Learned estimates of DFT results for possibly hypothetical materials (not calculations).

Calculations on AgTiO(PO$_4$) [P2$_1$/c] with ML-r²SCAN (remark: without LO-TO splitting) yield a highest-frequency Γ mode without LO–TO splitting of 1115 cm^-1.
With ML-HSE06 + SOC, we obtain for the MgS–Ga$_{0.9375}$Al$_{0.0625}$As heterointerface on a (001) Al$_{0.25}$Ga$_{0.75}$As substrate (remark: this method failed a lab check) a ΔE$_v$ (MgS relative to Al$_{0.0625}$Ga$_{0.9375}$As) of -2.40 eV.
With ML-r²SCAN, we obtain for a neutral V$_{\mathrm{Ru}}$ center in MgRu$_2$Zn [P4mm] (Ru-rich conditions) an E$_f$ of 1.50 eV.
With ML-r2SCAN+rVV10, we obtain for the Ce(111)/W$_2$C(101) interface (remark: this method failed a lab check) a W$_{sep}$ of 3.92 J/m^2.